# Machine-learning estimates for known or invented materials (not first-principles results)

With ML-DFT (r2SCAN), we obtain for Li3MgS3 [P42/mnm] a mean electron effective mass of 1.08 electron masses.
Calculations on K2UAs2O9 [Pmmn] with ML-DFT (r2SCAN) yield a mean electron effective mass of 36 electron masses.
Calculations on CeAl2NiO6 [R3] with ML-r2SCAN+U yield a mean electron effective mass of 34 electron masses.
Calculations on V3SrO8 [C2/m] with ML-r2SCAN+U yield a mean electron effective mass of 2.55 electron masses.
With ML-r2SCAN+U, we obtain for MnLi2O2F [P-1] a mean electron effective mass of 3.2 electron masses.
With ML-r2SCAN+rVV10, we obtain for LaCuS2 [C2/c] a mean electron effective mass of 0.72 electron masses.
With ML-DFT (r2SCAN), we obtain for BaTiP2O8 [C2/m] a mean electron effective mass of 2.9 electron masses.
With ML-DFT (r2SCAN), we obtain for NbHfLaO5 [P21] a mean electron effective mass of 2.43 electron masses.
With ML-DFT (r2SCAN), we obtain for Dy3GeO9P [P21/c] a mean electron effective mass of 0.52 electron masses.
With ML-DFT (r2SCAN), we obtain for CoLi2GeO3N [P21] a mean electron effective mass of 13.0 electron masses.
With ML-r2SCAN+rVV10, we obtain for ordered Mg0.5Cd0.5Se [P3m1] a mean electron effective mass of 0.167 electron masses.
With ML-r2SCAN+U, we obtain for LiNiTiO4 [C2/c] a mean electron effective mass of 2.01 electron masses.